Machine-learning estimates, not calculations

surrogate hybrid DFT (HSE06) gives a Nb–Li defect pair (Nb_{Si}–Li_{i}) in quartz (silica) (space group P3221) a binding energy of the complex for Nb_{Si}^+ + Li_{i}^+ → (Nb_{Si}-Li_{i})^2+ (positive = bound) of -0.93 eV. estimated DFT (r2SCAN) gives diffusion of interstitial C in silicon (q = -2) a migration barrier of 0.66 eV.